Sc4SbGeN2 (P-6m2)
functional: ML-r2SCAN
reflectivity at 550 nm: 53.7 %

Pt2NbIn (Fm-3m)
functional: ML-r2SCAN
reflectivity at 550 nm: 47.9 %

Cu2Rh (Cmcm)
functional: ML-r2SCAN
reflectivity at 550 nm: 65.3 %

Ba2Ga4Ni7Bi4Au3 (P3121)
functional: ML-r2SCAN
reflectivity at 550 nm: 54.5 %

Ba4Mg2Ga6CuAu7 (Fmm2)
functional: ML-r2SCAN
reflectivity at 550 nm: 60.6 %

Ta3Ni4Si4 (Immm)
functional: ML-r2SCAN
reflectivity at 550 nm: 48.4 %

LaAg2Ga (Amm2)
functional: ML-r2SCAN
reflectivity at 550 nm: 59.9 %

Ca5ScAg6 (I4mm)
functional: ML-r2SCAN
reflectivity at 550 nm: 64.1 %

ScHfPt6 (Fm-3m)
functional: ML-r2SCAN
reflectivity at 550 nm: 57.5 %

ScZr5In3 (P63/mcm)
functional: ML-r2SCAN
reflectivity at 550 nm: 50.8 %

Zr4In4NiSn4Pd6 (R3m)
functional: ML-r2SCAN
reflectivity at 550 nm: 50.0 %

Ag9Fe9S16 (P-42m)
functional: ML-r2SCAN
reflectivity at 550 nm: 37.0 %